Q: What does ML-r²SCAN give for Ba2In3Si2 (C2/m)?
A: The smallest principal value of unscreened ħω_p is 2.81 eV.

Task: estimate the ML-r²SCAN result for N2SbTeTi4 (P-6m2, No. 187).
Answer: smallest principal value of unscreened ħω_p 2.95 eV